Surrogate-model predictions

Formula; Theory; Remark; Result
Ce (111)/Nb2C (01−12) stack; ML-r2SCAN+rVV10; this method has passed no lab check, and failed one on pairs that react; work of interfacial separation per unit area 2.92 J/m^2
IrO2 (100) on GdGaO3 (001); ML-r2SCAN+rVV10; this method failed a lab check: work of separation; interface separation energy 3.48 J/m^2
Mo (110)/WSi2 (110) stack; ML-r2SCAN+rVV10; this method has passed no lab check, and failed one on pairs that react; work of interfacial separation per unit area 4.9 J/m^2
MgPd (111) on Sb2Te3 (0001); ML-r2SCAN+rVV10; this method failed a lab check: work of separation; interface separation energy 1.55 J/m^2